* Ag3 La2 S2 in R-3m: ML-DFT-r2SCAN real part of the relative permittivity at 633 nm -0.4
* Al5 Hf1 Ni1 Zn1 in P4/mbm: ML-DFT-r2SCAN real part of the relative permittivity at 633 nm 0.3
* Al8 Fe4 La1 in I4/mmm: ML-DFT-r2SCAN real part of the relative permittivity at 633 nm 1.9
* Sr7Al38Cu21Pt in Pm: ML-DFT-r2SCAN real part of the relative permittivity at 633 nm -2.9
* Zr6In2C in P4/mmm: ML-DFT-r2SCAN real part of the relative permittivity at 633 nm 6.5
* Ag1 Al1 La2 in Pmm2: ML-DFT-r2SCAN real part of the relative permittivity at 633 nm -6.3
* Ge1 Ru1 Sr3 in P6_3/mmc: ML-DFT-r2SCAN real part of the relative permittivity at 633 nm 2.7
* Er5MgPb3 in P63/mcm: ML-DFT-r2SCAN real part of the relative permittivity at 633 nm 4.3
* Al1 B2 Ni2 Rh1 in P6/mmm: ML-DFT-r2SCAN real part of the relative permittivity at 633 nm 2.6
* Pd4AgP in C2/c: ML-DFT-r2SCAN real part of the relative permittivity at 633 nm -4.1
* Ra2Hf8Re2N5 in P-3: ML-DFT-r2SCAN real part of the relative permittivity at 633 nm 3.4
* Cu3 Ge1 Se1 Te3 in Cm: ML-DFT-r2SCAN real part of the relative permittivity at 633 nm 5.9
* Hf6 N3 O6 Se2 Zr3 in P-4m2: ML-r²SCAN+rVV10 real part of the relative permittivity at 633 nm 1.6
* Al1 Mo1 Nb4 in P4/mmm: ML-DFT-r2SCAN real part of the relative permittivity at 633 nm -3.0
* PtB2 in Pmmn: ML-DFT-r2SCAN real part of the relative permittivity at 633 nm 4.4
* Ca1 In7 Ti5 in P-3m1: ML-DFT-r2SCAN real part of the relative permittivity at 633 nm 2.0
* Ca2 Ga1 O4 in Fd-3m: ML-r²SCAN+U real part of the relative permittivity at 633 nm 1.3
* Co3 Nd2 Si5 in Ibam: ML-DFT-r2SCAN real part of the relative permittivity at 633 nm 4.8
* B2 Cr2 Ni1 in P4/mbm: ML-DFT-r2SCAN real part of the relative permittivity at 633 nm 3.4
* Fe4CoAl3 in Cmcm: ML-DFT-r2SCAN real part of the relative permittivity at 633 nm -2.1
* Ir1 Pd2 Rh1 Sc1 in I-4m2: ML-DFT-r2SCAN real part of the relative permittivity at 633 nm -9.7
* Co4 In6 Y1 in I-42m: ML-DFT-r2SCAN real part of the relative permittivity at 633 nm 5.2
* Ba1 Mg3 Os2 in P6/mmm: ML-DFT-r2SCAN real part of the relative permittivity at 633 nm 0.8
* Ca1 Hf2 Mn4 Pd2 Sb1 in P3m1: ML-DFT-r2SCAN real part of the relative permittivity at 633 nm 2.2